Neither calculated nor measured, every value below is a machine-learned model's estimate of what the named method would find. Some random noise has been added.

Going by ML-estimated r2SCAN, the relaxed separation work for the Cu3Au (111)/VB (101) stack with C at an areal density of 3.0 nm^-2 between the layers (remark: not checked against measurements) should be 2.5 J m⁻².
For NiAl (110) bonded to TiB (101) with an amount of F equivalent to 0.75 ML in between (remark: this method has passed no lab check, and failed one on pairs that react), the work of separation at the ML-estimated r²SCAN+rVV10 level of theory is 0.2 J m⁻².
As for the Li_i-Sr_Si complex in 3C-silicon carbide, the complex binding energy (neutral defects, energy released on pairing) with ML-estimated HSE06 comes out at about 2.0 eV.
With ML-estimated HSE06, the binding energy Eb (neutral pair from neutral constituents, positive if bound) for the complex formed by silver at an interstitial site and a boron monovacancy in h-BN is 6.72 eV.
Going by ML-estimated r2SCAN, the bulk-to-interface segregation energy for the Ta2AlC/Si (001) interface with an extra Cl atom between lattice sites (remark: an idealized interface) should be -2.9 eV.
The ML-estimated r2SCAN number for the relaxed work of separation of SrF2 (110) covered first with S at 9.9 atoms per nm² and then with Pt (111) (remark: not checked against measurements) is 0.07 J m⁻².
With exchange and correlation described by ML-estimated r2SCAN, the relaxed film-substrate work of separation for a layer of K (110) on a substrate of LaB6 (111) with 10.7 P atoms per square nanometre sandwiched between them (remark: not checked against measurements) is 0.8 J m⁻².
Result for a single vanadium interstitial at the interface of Ge (111) with an overlayer of TiSi2 (C54) (remark: an idealized interface), ML-estimated r2SCAN level, interfacial dopant segregation energy: -3.8 eV.
Estimated binding energy for neutral pair from neutral constituents (positive if bound) for the Cr–F complex (Cr_i–F_S) in cubic zinc sulfide (ML-estimated HSE06): about 1.4 eV.
Turning to Mg on a host lattice site at the boundary between Ge (001) and a film of PdIn (remark: an idealized interface), the ML-estimated r2SCAN segregation energy (dopant energy at the best interface site minus that inside the semiconductor) amounts to about -1.9 eV.
Based on ML-estimated HSE06, the E<sub>b</sub> for neutral defects (> 0 is attractive) for Ni on Si's site next to interstitial Ta in zinc-blende SiGe (F-43m, an ordered alloy) is estimated at about 2.4 eV.
Here the capture energy (drop in energy on adding one neutral interstitial to the neutral cluster) for an extra Cr atom between lattice sites held at a monovacancy with one Se substituted in its first shell in silicon is given by ML-estimated HSE06 as 2.6 eV.
